Machine-learning estimates, not calculations

With ML-r2SCAN+rVV10, we obtain for R-3m Y2C(0001) on I4/mcm CoSn2(100) a work of separation W_sep of 2.35 J/m². Calculations on hexagonal niobium digermanide (0001) on top of cubic gallium antimonide (111)A with ML-r2SCAN+rVV10 (remark: this method failed a lab check: work of separation) yield a work of separation W_sep of 1.44 J/m². Calculations on tetragonal indium(001) on top of rhombohedral KErTe2(10-14) with ML-r2SCAN+rVV10 (remark: this method failed a lab check: work of separation) yield a work of separation W_sep of 0.5 J/m². With ML-r2SCAN+rVV10, we obtain for cubic gallium arsenide (100) on top of tetragonal barium calcium tungstate (110) a work of separation W_sep of 1.46 J/m². Calculations on orthorhombic IrGe(011) on top of cubic aluminum phosphide (100) with ML-r2SCAN+rVV10 (remark: this method failed a lab check: work of separation) yield a work of separation W_sep of 2.16 J/m². Calculations on Pnma InSbS3(001) on Fm-3m Na2S(111) with ML-r2SCAN+rVV10 yield a work of separation W_sep of 0.35 J/m². With ML-r2SCAN+rVV10, we obtain for rhombohedral LaCuO3(01-12) on top of hexagonal lead iodide (0001) [4H polytype] (remark: this method failed a lab check: work of separation) a work of separation W_sep of 0.36 J/m². With ML-r2SCAN+rVV10, we obtain for sodium tantalate (010) covered by scandium(0001) (remark: this method failed a lab check: a work of adhesion's change between two substrates) a work of separation W_sep of 1.32 J/m². Calculations on orthorhombic Cu2SnTe3(010) on top of tetragonal copper aluminum disulfide (110) with ML-r2SCAN+rVV10 (remark: this method failed a lab check: work of separation) yield a work of separation W_sep of 0.42 J/m². With ML-r2SCAN+rVV10, we obtain for orthorhombic iron diarsenide (010) on top of rhombohedral BiAlO3(11-20) a work of separation W_sep of 1.17 J/m². With ML-r2SCAN+rVV10, we obtain for cubic TiW(111) [bcc (111)] on top of monoclinic bismuth dioxide (100) (remark: this method failed a lab check: work of separation) a work of separation W_sep of 7.62 J/m². With ML-r2SCAN+rVV10, we obtain for tetragonal platinum manganese (110) on top of tetragonal Gd2BiO2(103) a work of separation W_sep of 2.05 J/m².